# Estimates from a network trained on simulations for known or invented materials (not calculations)

Calculations on KCu2SbTe4 [Ama2] with ML-r2SCAN yield an electronic permittivity by r2SCAN of 11.4. With ML-r²SCAN+U and HSE06, we obtain for NaMnF3 [Pc] an electronic permittivity of 2.08. With ML-r²SCAN and r²SCAN+rVV10, we obtain for CsYSiS4 [P212121] an electronic permittivity of 4.24. Calculations on stannite AZTS with ML-r2SCAN yield an electronic permittivity by r2SCAN of 6.92. Calculations on Al2Cu3Si3Se3S2 [P-3] with ML-r²SCAN and r²SCAN+rVV10 yield an electronic permittivity of 7.68. With ML-r2SCAN, we obtain for CaBiGaB2O7 [#35] an electronic permittivity of 4.03. Calculations on TlBN2 [#92] with ML-r2SCAN yield an electronic permittivity of 8.1. Calculations on RbFe2Te3 (rubidium iron telluride) [#63] with ML-r2SCAN yield an electronic permittivity by r2SCAN of 8.9. With ML-HSE06, we obtain for BaLaScZrO6 [#146] an electronic permittivity of 4.26. Calculations on Cu2MgSiO2S2 [#5] with ML-r2SCAN yield an electronic permittivity by r2SCAN of 5.03. With ML-r²SCAN+U and HSE06, we obtain for AgCuGaF6 (silver copper gallium fluoride) [#163] an electronic permittivity of 2.31. With ML-r2SCAN, we obtain for MgTi6Bi5Nb3O24 [#9] an electronic permittivity of 7.77. With ML-HSE06, we obtain for monoclinic manganese metagermanate an electronic permittivity of 3.47. Calculations on NiWO4 [P2/c] with ML-PBEsol+U yield an electronic permittivity of 5.74. Calculations on TlTeO4 [#14] with ML-HSE06 yield an electronic permittivity of 4.47. With ML-r²SCAN+U and HSE06, we obtain for Ag2ZnO2 (silver zinc oxide) [#92] an electronic permittivity of 5.48. With ML-HSE06, we obtain for Ga5As3Se2O [Pmm2] an electronic permittivity of 7.82. With ML-r2SCAN, we obtain for Li6TeO6 [R-3] an electronic permittivity of 2.94. With ML-r2SCAN, we obtain for Lu2MoO6 (lutetium molybdenum oxide) [#13] an electronic permittivity by r2SCAN of 5.06. Calculations on PtSnI6 (platinum tin iodide) [#148] with ML-r2SCAN yield an electronic permittivity by r2SCAN of 9.4. With ML-r²SCAN and r²SCAN+rVV10, we obtain for BaSrCaMgTe4 [#115] an electronic permittivity of 5.78. Calculations on SrDy2PdO5 [P4/mbm] with ML-HSE06 yield an electronic permittivity of 4.59. Calculations on Sb2TeS2 [#62] with ML-HSE06 yield an electronic permittivity of 18.9. With ML-HSEsol, we obtain for Ag2HgSe2 [P43212] an electronic permittivity of 8.9. Calculations on La2NbSbS4O4 [#13] with ML-r2SCAN yield an electronic permittivity of 6.50. Calculations on ScAlF6 [P312] with ML-r2SCAN yield an electronic permittivity by r2SCAN of 2.10. With ML-r²SCAN+U, we obtain for YAl2Si2H2O10 [#14] an electronic permittivity of 2.82. With ML-HSE06, we obtain for CsK2Ca2Cl7 (cesium potassium calcium chloride) [#139] an electronic permittivity of 2.47. Calculations on calciotantite (CaTa4O11) with ML-r2SCAN yield an electronic permittivity of 4.78. Calculations on MgNiSi2P4 [I-4] with ML-r²SCAN and r²SCAN+rVV10 yield an electronic permittivity of 12.8. Calculations on Fe(NH3)2PO4 [#14] with ML-HSE06 yield an electronic permittivity of 2.99. Calculations on CaZnO2 (calcium zinc oxide) [#36] with ML-r2SCAN yield an electronic permittivity of 3.72.